Calculated results with some random noise added

At the approximate hybrid DFT (HSE06) level, the Al_{La}–F_{O} complex in hexagonal lanthanum sesquioxide shows an E_bind for Al_{La}^{0} + F_{O}^{+} -> (Al_{La}-F_{O})^{+} (positive = bound) of 0.77 eV. According to approximate hybrid DFT (HSE06), Au on Si's site next to interstitial Cr in diamond cubic Si (space group Fd-3m) has an E_bind for Fermi energy at the valence band edge (positive = bound) of 0.47 eV. At the approximate hybrid DFT (HSE06) level, the La_{Al}–Cu_{i} complex in α-aluminum(III) oxide (space group R-3c, rhombohedral) (remark: the host may rearrange around La_Al–Cu_i(-1); the host may rearrange around Cu_i(-1)) shows an E_bind for La_{Al}^{0} + Cu_{i}^{-} -> (La_{Al}-Cu_{i})^{-} (positive = bound) of 0.53 eV. According to approximate hybrid DFT (HSE06), the C_{Si}–V_{Si} complex in 4H-carborundum (remark: C_Si–v_Si can rearrange into a lower defect) has an ε(-/2-) − E_v of 2.02 eV.